These calculated values have been blurred a little, so none is exact

C on O's site next to Y on Hf's site in HfO2 in Pca21 was studied in approximate hybrid DFT (HSE06), where its binding energy E_b (positive means attraction) for C_O⁰ + Y_Hf⁻ → (C_O-Y_Hf)⁻ equals 0.03 eV. The complex formed by Al-site C and the O self-interstitial (C_Al–Oᵢ) in α-alumina was studied in approximate hybrid DFT (HSE06) (remark: some electrons of C_Al–O_i(-5) may be the host's own; C_Al–O_i(-5) may not be converged; the host may rearrange around C_Al(-3)), where its binding energy E_b (positive means attraction) for C_Al³⁻ + Oᵢ²⁻ → (C_Al-Oᵢ)⁵⁻ equals -0.07 eV.